Output of a DFT surrogate for real and hypothetical materials

1. Sr4NiCu3 in Pmm2: ML-DFT (r2SCAN) (remark: probably metallic, and in good metals electrons carry most of the heat) minimum lattice thermal conductivity 0.437 W/m-K
2. SmLaCs2O4 in Pbca: ML-DFT (r2SCAN) minimum lattice thermal conductivity 0.592 W/m-K
3. HfMnPd2 in Fm-3m: ML-DFT (r2SCAN) (remark: probably metallic, and in good metals electrons carry most of the heat) minimum lattice thermal conductivity 0.664 W/m-K
4. Cu6Mg6Ca in Immm: ML-DFT (r2SCAN) (remark: probably metallic, and in good metals electrons carry most of the heat) minimum lattice thermal conductivity 0.87 W/m-K